Surrogate-model predictions

monoclinic ZrO2, (In_Zr + As_Zr) complex
functional: estimated HSE06
remark: shallow levels aren't counted
charge-state transition level (+/0) referenced to the VBM: 0.52 eV

baddeleyite-type HfO2, (Re_Hf + As_Hf) complex
functional: ML-predicted HSE06
E_bind ((As_Hf–Re_Hf)^3+ formed from As_Hf^+ + Re_Hf^2+, positive if bound): -0.02 eV

anatase TiO2 (I4_1/amd), (Y_Ti + Sc_Ti) complex
functional: estimated HSE06
E_bind ((Sc_Ti–Y_Ti)^0 formed from Sc_Ti^- + Y_Ti^+, positive if bound): 0.41 eV

zinc-blende AlAs, Ga–vacancy pair moving on the Al sublattice, q=-3
functional: ML-estimated r2SCAN
migration barrier: 1.93 eV

2H-MoS2 (P6_3/mmc), (Y_Mo + Ta_Mo) complex
functional: ML-predicted HSE06
E_bind ((Ta_Mo–Y_Mo)^3- formed from Ta_Mo^- + Y_Mo^2-, positive if bound): -0.87 eV

alpha-quartz GeO2 (P3_121), (Sr_Ge + P_Ge) complex
functional: ML-estimated HSE06
remark: shallow levels aren't counted
charge-state transition level (0/-) under the CBM: 3.24 eV

wurtzite GaN (P6_3mc), (Se_N + P_N) complex
functional: surrogate HSE06
E_bind (Fermi level in the middle of the gap, positive if bound): -0.02 eV

CuAu-type In0.5Ga0.5As, (Zn_In + Be_In) complex, an ordered alloy
functional: estimated HSE06
E_bind (Fermi level in the middle of the gap, positive if bound): -0.32 eV

cubic Y2O3 (Ia-3), P on Y's site next to interstitial O
functional: ML-estimated HSE06
E_bind (Fermi level at the conduction band minimum, positive if bound): -1.31 eV

CdTe (F-43m), Mo migration by the interstitial mechanism, zinc-blende, charge +1
functional: ML-estimated r2SCAN
migration barrier: 0.75 eV

ZnS (F-43m), Br migration by the vacancy mechanism, zinc-blende, on S's site, paired with a vacancy of S, charge -1
functional: surrogate HSE06
migration barrier: 2.86 eV

cubic GaAs, (F_i + In_Ga) complex
functional: ML-predicted HSE06
E_bind ((In_Ga–F_i)^+ formed from In_Ga^0 + F_i^+, positive if bound): -0.07 eV

wurtzite ZnO (P63mc), C on Zn's site next to Li on Zn's site
functional: estimated HSE06
E_bind ((C_Zn–Li_Zn)^+ formed from C_Zn^2+ + Li_Zn^-, positive if bound): 1.33 eV

fluorite-type CaF2, In interstitial migration, q=+1
functional: surrogate r2SCAN
migration barrier: 1.17 eV

hafnon (HfSiO4), (Lu_Si + Fe_Hf) complex
functional: estimated HSE06
E_bind ((Fe_Hf–Lu_Si)^+ formed from Fe_Hf^+ + Lu_Si^0, positive if bound): 0.94 eV

sphalerite ZnTe, (Mn_i + Ga_Zn) complex
functional: ML-estimated HSE06
E_bind ((Ga_Zn–Mn_i)^- formed from Ga_Zn^- + Mn_i^0, positive if bound): 0.49 eV

4H-SiC, Zr–vacancy pair moving on the Si sublattice, q=-2
functional: ML-predicted r2SCAN
migration barrier: 3.54 eV

wurtzite AlN (P63mc), As on Al's site next to C on N's site
functional: surrogate HSE06
remark: shallow levels aren't counted
charge-state transition level (2+/+) referenced to the VBM: 0.06 eV

Ir (Fm-3m), F migration by the vacancy mechanism, fcc, on Ir's site, paired with a vacancy of Ir
functional: estimated r2SCAN
migration barrier: 1.48 eV

ordered Hf0.5Zr0.5O2 (Pc), (Ga_O + Br_O) complex, an ordered alloy
functional: ML-predicted HSE06
E_bind ((Br_O–Ga_O)^+ formed from Br_O^+ + Ga_O^0, positive if bound): 0.69 eV

theta-Al2O3, (Sc_Al + In_Al) complex
functional: surrogate HSE06
E_bind (Fermi level in the middle of the gap, positive if bound): 0.01 eV

zinc-blende InP (F-43m), F on P's site next to a vacancy of P
functional: ML-HSE06
E_bind ((F_P–V_P)^0 formed from F_P^+ + V_P^-, positive if bound): 0.95 eV

diamond cubic Si, (Co_i + Sc_Si) complex
functional: surrogate HSE06
remark: shallow levels aren't counted
charge-state transition level (+/0) referenced to the VBM: 0.09 eV

α-quartz SiO2, (F_i + V_Si) complex
functional: estimated HSE06
remark: shallow levels aren't counted
charge-state transition level (3-/5-) referenced to the VBM: 6.27 eV

bixbyite In2O3, (F_i + V_O) complex
functional: ML-HSE06
E_bind (Fermi level in the middle of the gap, positive if bound): 1.51 eV

β-Si3N4, (Re_Si + La_Si) complex
functional: surrogate HSE06
E_bind ((La_Si–Re_Si)^3- formed from La_Si^- + Re_Si^2-, positive if bound): -0.58 eV

zircon (ZrSiO4), (F_i + S_O) complex
functional: ML-predicted HSE06
E_bind ((S_O–F_i)^- formed from S_O^0 + F_i^-, positive if bound): 0.4 eV

MgO (Fm-3m), Ba on Mg's site next to Ba on Mg's site
functional: ML-HSE06
E_bind (neutral defects, positive if bound): 0.15 eV

beta-Ga2O3, (S_O + La_Ga) complex
functional: ML-predicted HSE06
E_bind (Fermi level in the middle of the gap, positive if bound): -0.24 eV

InGaZnO4 (P2/m), B on Zn's site next to interstitial Zn, an ordered alloy
functional: ML-predicted HSE06
E_bind (Fermi level in the middle of the gap, positive if bound): 0.09 eV

diamond-cubic Ge, (Te_Ge + Si_Ge) complex
functional: ML-predicted HSE06
E_bind (neutral defects, positive if bound): -0.08 eV

rutile SnO2 (P42/mnm), Ga on Sn's site next to Se on O's site
functional: surrogate HSE06
E_bind (Fermi level at the conduction band minimum, positive if bound): 0.47 eV